# Learned estimates of DFT results for known or invented materials (not simulated directly)

With ML-r2SCAN, we obtain for a neutral carbon vacancy (V_C) in NdRh₃C (Pm3̄m) (in the carbon-rich limit) a formation energy E_f of -0.40 eV. With ML-r2SCAN with HSE06's shift, we obtain for amorphous Hf₀.₄₇Pb₀.₃₄Si₀.₁₂Al₀.₀₇O₁.₁₂N₀.₃₄ (remark: a learned potential made the glass; this method failed a lab check) an estimated Tauc band gap of 3.24 eV.